Surrogate-model predictions for materials that may not exist (not simulated directly)

Calculations on glassy Si-Ta-Y-O (cation ratio Si:Ta:Y = 67:25:8) with ML-r²SCAN (remark: a learned potential made the glass) yield an estimated gap with tail states of 4.06 eV. With ML-r²SCAN+D3, we obtain for glassy germanium-silicon-selenium-sulfur (19 at.% Ge, 9 at.% Si, 63 at.% Se and 9 at.% S) (remark: a learned potential made the glass) an estimated gap without tail states of 1.89 eV. Calculations on glassy silicon-arsenic-selenium-sulfur (6 at.% Si, 37 at.% As, 31 at.% Se and 26 at.% S) with ML-r²SCAN+D3 (remark: a learned potential made the glass) yield an estimated gap without tail states of 1.91 eV. With ML-r²SCAN+D3, we obtain for amorphous S10Sb7Se83 (remark: a learned potential made the glass) an estimated gap without tail states of 1.48 eV.